Machine-learning estimates, not calculations

* tetragonal Ti₅Te₄(110)/tetragonal TaO₂(110): ML-r2SCAN+rVV10 W_sep 1.3 J m⁻²
* Cmcm Nb2B3(010) on R-3m LaCuO2(01-12): ML-r2SCAN+rVV10 (remark: this method failed a lab check: work of separation) W_sep 2.2 J m⁻²